ML estimates (not simulated directly):

1. amorphous AlPO4 on monolayer WSe2: ML-r²SCAN with hybrid band edges (remark: a learned potential made the glass; this method failed a lab check) conduction band discontinuity (barrier for electrons) 1.97 eV